Values estimated by a neural network for real and hypothetical materials (not first-principles results).

Task: estimate the ML-r²SCAN result for In3Cu12Hf (#123).
Answer: ρ0λ along the best axis 11.6 ×10⁻¹⁶ Ω m²

Task: estimate the ML-r2SCAN+rVV10 result for BeLuCsSe3 (#9) (temp. 300 K).
Answer: phonon thermal conductivity 1.52 W/m·K

Task: estimate the ML-r²SCAN result for TiMnRh2 (Fm-3m).
Answer: imaginary relative permittivity (2nk) at 633 nm 24.1

Q: What does ML-r2SCAN + spin-orbit coupling give for TiLa2O5 (#36)?
A: The conduction-band spin-splitting constant α is 0.0653 eV Å.

Task: estimate the ML-r²SCAN result for La3Co3Si6Rh5 (#127).
Answer: DOS at the Fermi level 0.431 per eV per atom

Task: estimate the ML-r²SCAN result for Sr2ZnB2O6 (#166).
Answer: effective mass of the hole polaron 5.2 m0

Q: What does ML-r²SCAN give for Ca10Si3S3 (#189)?
A: The minimum plasma frequency is 0.60 eV.

Q: What does ML-r²SCAN give for neutral v_La in IrLaSi3 (#107) (La-rich)?
A: The formation energy of the unrelaxed defect is 4.95 eV.